Estimates from a network trained on simulations for materials that may not exist (not simulated directly).

Crystal & Space group & Theory & Predicted VBM–CBM gap [eV] \\
\hline
C$_{16}$H$_{28}$N$_2$NiO$_{10}$Se$_4$ & P-1 & ML-r²SCAN+rVV10 & 1.77 \\